Surrogate-model predictions

1. SrO(100)/WO<sub>3</sub>(001): estimated r2SCAN+rVV10 ideal work of separation 0.48 J/m²